ML estimates for materials that may not exist (not calculations)

Sc (10-10)/1L-WS2 contact by ML-r2SCAN+rVV10 with HSE06 band edges (remark: this method failed a lab check) => n-type Schottky barrier height 0.75 eV
CuMnInS4 in Imma by ML-r²SCAN (remark: without LO-TO splitting) => highest Γ-point phonon frequency 362 1/cm